compound  space group  system  theory  remark  result
LiGaS₂  I-42d  antisite S on the Ga sublattice (S_Ga)  ML-DFT-HSE06  further charges may be stable  (0/1−) level relative to the valence band maximum 1.9 eV
InGaZnO₄(11-20) covered by Ti₃AlC₂(0001)  -  -  ML-r2SCAN+rVV10  this method failed a lab check  work of separation per unit area 3.9 J/m^2
NaAlO₂  P6₃/mmc  Al–Na antisite pair, charge: 0  ML-DFT-r2SCAN  -  formation energy of a pair of neighbouring anti-site defects 5.0 eV
Rb₂GeVF₆  Fm-3m  at T = 300 K  ML-r2SCAN+U  -  phonon thermal conductivity of the isotopically pure crystal 1.4 W/m-K